Surrogate-model predictions

a film of orthorhombic NiGe(001) on orthorhombic TiSi(110) was studied in ML-r²SCAN+rVV10, where its work of interfacial separation equals 2.6 J/m2.

Pm-3n V3Sn(100) on Fm-3m PbSe(100) was studied in ML-r²SCAN+rVV10 (remark: this method failed a lab check: work of separation), where its work of interfacial separation equals 1.7 J/m2.

Within ML-r²SCAN+rVV10, a film of trigonal TiTe2(0001) on paraelectric BaAl2O4(0001) (remark: this method failed a lab check: work of separation) is found to have a work of interfacial separation of 0.4 J/m2.

a film of hexagonal Cr2AlC(0001) on tetragonal ZrAl3(001) was studied in ML-r²SCAN+rVV10, where its work of interfacial separation equals 4.5 J/m2.

a film of cubic Fe(110) on chalcopyrite CuInTe2(001) was studied in ML-r²SCAN+rVV10 (remark: this method failed a lab check: work of separation), where its work of interfacial separation equals 1.9 J/m2.

a film of orthorhombic NiSi(011) on cubic NbC(100) was studied in ML-r²SCAN+rVV10, where its work of interfacial separation equals 2.2 J/m2.

Within ML-r²SCAN+rVV10, a film of PbFCl-type LaSF(001) on trigonal SrZn2As2(10-11) is found to have a work of interfacial separation of 0.8 J/m2.

Within ML-r²SCAN+rVV10, a film of tetragonal Zr3Te(110) on hexagonal Hf(0001) is found to have a work of interfacial separation of 3.8 J/m2.

Within ML-r²SCAN+rVV10, Ca(111) on top of CaO(110) (rock salt type) (remark: this method failed a lab check: a work of adhesion's change between two substrates) is found to have a work of separation (WoS) of 1.3 J/m2.

Within ML-r²SCAN+rVV10, a film of tetragonal CdSnP2(110) on 4H-CdBr2(0001) is found to have a work of interfacial separation of 0.2 J/m2.

a film of orthorhombic LaScO3(001) on perovskite LaLuO3(100) was studied in ML-r²SCAN+rVV10, where its work of interfacial separation equals 2.7 J/m2.

Within ML-r²SCAN+rVV10, P63/mmc Ta2AlC(0001) on P4/mbm RbAlF4(100) (remark: this method failed a lab check: work of separation) is found to have a work of interfacial separation of 0.8 J/m2.

Within ML-r²SCAN+rVV10, a film of fcc Co(110) on hexagonal Ta4AlC3(0001) is found to have a work of interfacial separation of 4.7 J/m2.

Within ML-r²SCAN+rVV10, a film of cubic Ca(110) on orthorhombic FeSe2(101) (remark: this method failed a lab check: work of separation) is found to have a work of interfacial separation of 2.4 J/m2.

a film of bcc Mo(110) on ferroelectric orthorhombic ZrO2(110) was studied in ML-r²SCAN+rVV10 (remark: this method failed a lab check: work of separation), where its work of interfacial separation equals 2 J/m2.

a film of hexagonal Tm(0001) on marcasite-type NiSb2(010) was studied in ML-r²SCAN+rVV10, where its work of interfacial separation equals 2.8 J/m2.

Within ML-r²SCAN+rVV10, a film of cubic CoSi2(111) on hexagonal Co(0001) is found to have a work of interfacial separation of 4 J/m2.

Within ML-r²SCAN+rVV10, RuAl(110) on top of La-terminated La2SiO5(010) (X1 oxyorthosilicate type) (remark: this method failed a lab check: a work of adhesion's change between two substrates) is found to have a work of separation (WoS) of 1.2 J/m2.

P6222 NbSi2(0001) on Fm-3m Pb(100) was studied in ML-r²SCAN+rVV10, where its work of interfacial separation equals 1.6 J/m2.

Within ML-r²SCAN+rVV10, a film of cubic ScPtSb(100) on cubic SrTiO3(100) is found to have a work of interfacial separation of 1.1 J/m2.

TiN(001) on top of ZrSi(210) (FeB type) was studied in ML-r²SCAN+rVV10 (remark: this method has passed no lab check, and failed one on pairs that react), where its work of separation (WoS) equals 1.7 J/m2.

Fd-3m LiZn(111) on Fm-3m Pd(111) was studied in ML-r²SCAN+rVV10, where its work of interfacial separation equals 3 J/m2.

a film of orthorhombic TiGe2(111) on cubic FeRh(110) was studied in ML-r²SCAN+rVV10, where its work of interfacial separation equals 2.8 J/m2.

Within ML-r²SCAN+rVV10, a film of L10 NbIr(100) on γ′-Cu3Al(021) is found to have a work of interfacial separation of 4.1 J/m2.

Mg(0001) on top of NiSi(111) (MnP type) was studied in ML-r²SCAN+rVV10 (remark: this method has passed no lab check, and failed one on pairs that react), where its work of separation (WoS) equals 2.3 J/m2.

Within ML-r²SCAN+rVV10, Pnma LaAsTe(001) on P63/mmc MoSe2(0001) is found to have a work of interfacial separation of 0.4 J/m2.

Within ML-r²SCAN+rVV10, a film of monoclinic MoO2(100) on orthorhombic PbO(100) (remark: this method failed a lab check: work of separation) is found to have a work of interfacial separation of 0.5 J/m2.

a film of monoclinic Sr2Ru3O10(10-1) on tetragonal YSi2(001) was studied in ML-r²SCAN+rVV10, where its work of interfacial separation equals 4.2 J/m2.

a film of hexagonal Hf5Ge3(0001) on cubic Co2MnSi(111) was studied in ML-r²SCAN+rVV10, where its work of interfacial separation equals 4.3 J/m2.

a film of hexagonal Zr5Ge3(0001) on rhombohedral Ba2PCl(0001) was studied in ML-r²SCAN+rVV10 (remark: this method failed a lab check: work of separation), where its work of interfacial separation equals 1 J/m2.

Within ML-r²SCAN+rVV10, a film of orthorhombic Hf3AlN(021) on orthorhombic AlGaN2(010) [wurtzite (10-10)] (remark: this method failed a lab check: work of separation) is found to have a work of interfacial separation of 3.4 J/m2.

Be(0001) on top of SiO2(0001) (quartz structure) was studied in ML-r²SCAN+rVV10 (remark: this method failed a lab check: a work of adhesion's change between two substrates), where its work of separation (WoS) equals 0.1 J/m2.